Rough figures, taken from calculations and perturbed at random

When S substituting for O next to substitutional Sc on the Hf site in monoclinic HfO2 (P21/c) is calculated with approximate HSE06 (remark: a level of S_O–Sc_Hf may be missing), the ε(+1/-1) above the valence band maximum is 2.31 eV.
We ran approximate HSE06 on an extra, interstitial H atom paired with a H atom at an interstitial site in wurtzite GaN (P63mc) and found that its thermodynamic charge transition level (+2/0) from the valence band is 1.39 eV.
When a C_N substitution next to a Zn_Al substitution in wurtzite AlN is calculated with approximate HSE06 (remark: C_N–Zn_Al(+4) can rearrange into a lower defect; C_N–Zn_Al(+4) may not be converged; C_N–Zn_Al(+3) has rearranged away from the named sites), the thermodynamic +4/+3 level above the valence band is 0.45 eV.
We ran approximate HSE06 on the nearest-neighbour configuration of a single C atom replacing O and Li at a site normally held by Ga in β-Ga2O3 (remark: C_O–Li_Ga(-1) has rearranged away from the named sites) and found that its transition level for +2/-1 relative to the VBM is 3.26 eV.
We ran approximate HSE06 on P at a C site paired with Si in place of one C atom in 4H-SiC (P63mc) and found that its +2/+1 ionization level above the VBM is -0.11 eV.
When C on N's site next to a vacancy of N in sinoite (Si2N2O) is calculated with approximate HSE06 (remark: C_N–v_N can rearrange into a lower defect), the ε(-1/-2) − E_V is 4.73 eV.
We ran approximate HSE06 on N on O's site next to Sr on La's site in rhombohedral LaAlO3 and found that its thermodynamic charge transition level (-1/-2) from the valence band is 2.06 eV.
We ran approximate HSE06 on substitutional C on the B site in the first coordination shell of N occupying one B site in bulk hexagonal BN and found that its thermodynamic +1/0 level above the valence band is 3.15 eV.
When the Ge-on-Zr substitution in the first coordination shell of N substituting for O in monoclinic ZrO2 is calculated with approximate HSE06, the transition level above valence band (+1/-1) is 2.2 eV.
When P in place of one Si atom beside Au on the Si site in silicon is calculated with approximate HSE06 (remark: at or just beyond a band edge in HSE06), the -1/-2 charge-state transition energy above the VBM is 1.74 eV.
We ran approximate HSE06 on substitutional Al on the Hf sublattice in HfZrO4 (Pc) (an ordered alloy) and found that its 0/-1 level relative to the VBM is 0.9 eV.
When the nearest-neighbour configuration of the Mg-on-Al substitution and one Mg atom in place of a host Al atom in θ-Al2O3 is calculated with approximate HSE06, the +1/0 charge-state transition energy above the VBM is 0.29 eV.
We ran approximate HSE06 on substitutional N on the O sublattice paired with N replacing an O atom in rutile GeO2 and found that its -1/-2 thermodynamic level (from VBM) is 2.79 eV.
When a complex of Al on the Y site and a H_i interstitial in bixbyite Y2O3 is calculated with approximate HSE06, the ε(+1/-1) above the valence band maximum is 3.81 eV.
We ran approximate HSE06 on a vacancy on the P sublattice immediately neighbouring one Be atom in place of a host In atom in zinc-blende InP (F-43m) and found that its E(+2/0) − E_VBM is 0.93 eV.
When a complex of N in place of one O atom and Si at a Sc site in bixbyite Sc2O3 is calculated with approximate HSE06 (remark: N_O–Si_Sc(+6) may not be converged; the host may rearrange around N_O–Si_Sc(+6)), the ε(+6/+5) referenced to the valence band edge is 0.43 eV.